Surrogate-model predictions

crystal & space group & case & theory & result \\
\hline
SiC & - & substitutional Ca on the C sublattice diffusing with a C vacancy carrying total charge +2, 4H & surrogate r2SCAN & diffusion barrier 4.84 eV \\
TaN & P-6m2 & Sc migration by the vacancy mechanism, WC-type, on N's site, paired with a vacancy of N & surrogate r2SCAN & migration barrier 4.63 eV \\